Machine-learning estimates, not calculations

compound & theory & remark & work of separation [J/m²] \\
\hline
hexagonal NbN(10$\bar{1}$2) deposited on cubic GaAs(100) & surrogate r2SCAN+rVV10 & this method failed a lab check: work of separation & 3.04 \\
Ag(001) on LiTaO3(10−10) (lithium niobate structure) & surrogate r2SCAN+rVV10 & this method failed a lab check: a work of adhesion's change between two substrates & 0.63 \\
W(110) (Im$\bar{3}$m) deposited on hexagonal Sc$_{5}$Si$_{3}$(0001) & surrogate r2SCAN+rVV10 & - & 4.06 \\
Al(001)/OsO$_{2}$(110) interface & surrogate r2SCAN+rVV10 & this method has passed no lab check, and failed one on pairs that react & 3.09 \\
cubic ScRh$_{3}$(110) deposited on tetragonal MnPt(001) & surrogate r2SCAN+rVV10 & - & 4.82 \\
rhombohedral Pt$_{2}$Te$_{3}$(0001) deposited on cubic ScPd$_{3}$(100) & surrogate r2SCAN+rVV10 & - & 1.8 \\
hexagonal NbSe$_{2}$(0001) deposited on rhombohedral CaSnF$_{6}$(01$\bar{1}$2) & surrogate r2SCAN+rVV10 & this method failed a lab check: work of separation & 0.14 \\
cubic Co$_{2}$FeGa(100) deposited on cubic CsCl(110) & surrogate r2SCAN+rVV10 & this method failed a lab check: work of separation & 0.44 \\
orthorhombic TaNi$_{3}$(100) deposited on monoclinic Pd$_{5}$B$_{2}$(100) & surrogate r2SCAN+rVV10 & - & 3.68 \\
cubic CsPbF$_{3}$(110) deposited on cubic SiC$_{2}$N$_{4}$(110) & surrogate r2SCAN+rVV10 & - & 0.37 \\
CuZn(110) on Sr-ended SrHfO3(010) (orthorhombic perovskite structure) & surrogate r2SCAN+rVV10 & this method failed a lab check: a work of adhesion's change between two substrates & 1.05 \\
Fm-3m YSe(100) on Immm V3B4(110) & surrogate r2SCAN+rVV10 & - & 2.24 \\
cubic Co$_{2}$FeAl(111) deposited on monoclinic BaO$_{2}$H$_{2}$(001) & surrogate r2SCAN+rVV10 & this method failed a lab check: work of separation & 1.15 \\
cubic MgAg(111) deposited on orthorhombic NiSb$_{2}$(110) & surrogate r2SCAN+rVV10 & - & 2.03 \\
P6/mmm TaB2(10-11) on P4/mbm Mo3B2(201) & surrogate r2SCAN+rVV10 & - & 4.4 \\
cubic RuS$_{2}$(100) deposited on cubic ZnSe(100) & surrogate r2SCAN+rVV10 & - & 1.09 \\
tetragonal MoO$_{2}$(100) deposited on tetragonal YB$_{4}$(110) & surrogate r2SCAN+rVV10 & - & 2.5 \\
cubic TbTe(100) deposited on cubic BaO(100) & surrogate r2SCAN+rVV10 & this method failed a lab check: work of separation & 0.46 \\
hexagonal PtSn(10$\bar{1}$0) deposited on tetragonal Bi$_{2}$O$_{2}$Se(112) & surrogate r2SCAN+rVV10 & this method failed a lab check: work of separation & 1.08 \\
I4/mcm Mo5Si3(100) on Pm-3m BaNbO3(110) & surrogate r2SCAN+rVV10 & - & 1.92 \\
cubic NdPt$_{2}$(100) deposited on cubic PbTiO$_{3}$(100) & surrogate r2SCAN+rVV10 & this method failed a lab check: work of separation & 2.8 \\
Y(0001)/B-terminated HfB$_{2}$(0001) interface & surrogate r2SCAN+rVV10 & this method has passed no lab check, and failed one on pairs that react & 5.27 \\
cubic CoSi(100) deposited on trigonal Ta$_{2}$N(0001) & surrogate r2SCAN+rVV10 & - & 4.86 \\
Fm-3m VN(100) on R-3m GeSb2Te4(0001) & surrogate r2SCAN+rVV10 & this method failed a lab check: work of separation & 0.58 \\
TaN(10$\bar{1}$0) (P$\bar{6}$m2) deposited on cubic GeTe(100) & surrogate r2SCAN+rVV10 & this method failed a lab check: work of separation & 0.97 \\
Pbcn AlTaO4(001) on R-3m NaRhO2(0001) & surrogate r2SCAN+rVV10 & - & 0.97 \\
Mg(0001)/InTaO$_{4}$($\bar{1}$11) interface & surrogate r2SCAN+rVV10 & this method failed a lab check: a work of adhesion's change between two substrates & 1.73 \\
cubic HoRh(110) deposited on cubic Rh$_{2}$P(111) & surrogate r2SCAN+rVV10 & - & 3.05 \\
Rh(001)/BaO(110) interface & surrogate r2SCAN+rVV10 & this method failed a lab check: a work of adhesion's change between two substrates & 1.55 \\
hexagonal TaB$_{2}$(10$\bar{1}$2) deposited on tetragonal Y$_{2}$BiO$_{2}$(103) & surrogate r2SCAN+rVV10 & - & 1.95 \\
orthorhombic W$_{2}$C(101) deposited on rhombohedral PdCoO$_{2}$(01$\bar{1}$2) & surrogate r2SCAN+rVV10 & - & 3.14 \\
cubic TbZn(111) deposited on tetragonal Ni$_{3}$P(110) & surrogate r2SCAN+rVV10 & - & 2.98 \\